Properties predicted by machine learning for possibly hypothetical materials (not simulated directly).

* ordered Ti0.5Zr0.5O2 [P21/c], (010) slab, from the bulk band edges: ML-DFT (r2SCAN) CBM depth below vacuum 4.81 eV
* Bi2O2(CN2) [P-3m1], (10-10) slab, from the bulk band edges: ML-hybrid DFT (HSE06) CBM depth below vacuum 2.70 eV
* SrTi2O5 [Pnma], (001) slab, from the bulk band edges: ML-DFT (r2SCAN) CBM depth below vacuum 3.06 eV
* Ba4Fe3S6F4 [Pnma], (012) surface, from the bulk band edges: ML-hybrid DFT (HSE06) CBM depth below vacuum 3.03 eV
* BaYLiSe3 [Cmcm], (130) slab, from the bulk band edges: ML-r2SCAN+rVV10 CBM depth below vacuum 2.66 eV
* BeAl2Si3O10 [P-1], (100) surface, from the bulk band edges: ML-hybrid DFT (HSE06) CBM depth below vacuum 2.07 eV
* luzonite-type Ga0.75In0.25As, (110) slab, from the bulk band edges: ML-hybrid DFT (HSE06) CBM depth below vacuum 4.28 eV
* Sr2Cu(PO4)2 [C2/m], (20-1) slab, from the bulk band edges: ML-DFT (r2SCAN) CBM depth below vacuum 3.88 eV
* CaP8 [P-1], (100) slab, from the bulk band edges: ML-DFT (r2SCAN) CBM depth below vacuum 3.66 eV
* ordered Mg0.25Cd0.75Te [P-4m2], (201) slab, from the bulk band edges: ML-r2SCAN+rVV10 CBM depth below vacuum 4.06 eV
* LuMoO4F [P21/c], (10-2) slab, from the bulk band edges: ML-DFT (r2SCAN) CBM depth below vacuum 4.29 eV
* Sr3GeO [Pnma], (010) slab, from the bulk band edges: ML-hybrid DFT (HSE06) CBM depth below vacuum 1.37 eV
* ordered MgTe0.5S0.5 [Pmmn], (010) slab, from the bulk band edges: ML-DFT (r2SCAN) CBM depth below vacuum 3.05 eV
* Li2GaBiO4 [P-3m1], (11-20) slab, from the bulk band edges: ML-DFT (r2SCAN) CBM depth below vacuum 2.73 eV
* CaYPS [Pmmn], (010) surface, from the bulk band edges: ML-DFT (r2SCAN) CBM depth below vacuum 3.17 eV
* La3Mn2As3O14 [R-3m], (11-20) slab, from the bulk band edges: ML-r2SCAN+U CBM depth below vacuum 2.99 eV
* Ga3O3(TaO4) [R3m], (11-20) surface, from the bulk band edges: ML-DFT (r2SCAN) CBM depth below vacuum 3.81 eV
* YGa2(PO4)3 [C2], (001) slab, from the bulk band edges: ML-hybrid DFT (HSE06) CBM depth below vacuum 2.11 eV
* BaSr3Ta8In2O20 [P-1], (011) surface, from the bulk band edges: ML-DFT (r2SCAN) CBM depth below vacuum 2.55 eV
* Ca3Nb2O2(PO4)4 [P-1], (001) slab, from the bulk band edges: ML-hybrid DFT (HSE06) CBM depth below vacuum 4.08 eV
* Na6AcLa2Pu3O18 [P2], (11-1) slab, from the bulk band edges: ML-DFT (r2SCAN) CBM depth below vacuum 3.74 eV
* ordered In0.4Al0.6As [Cmc21], (110) slab, from the bulk band edges: ML-hybrid DFT (HSE06) CBM depth below vacuum 3.70 eV
* NaReO4 [Cmcm], (111) slab, from the bulk band edges: ML-hybrid DFT (HSE06) CBM depth below vacuum 3.19 eV
* K6CoTe4 [P63mc], (10-10) surface, from the bulk band edges: ML-r2SCAN+rVV10 CBM depth below vacuum 1.26 eV